# Machine-learning estimates for real and hypothetical materials (not first-principles results)

[ML-r2SCAN+U and HSE06] Pb2V3O9 in P1: electronic contribution to the dielectric constant = 4.7
[ML-hybrid DFT (HSE06)] BiCaSrNa2As in No. 62: electronic contribution to the dielectric constant = 8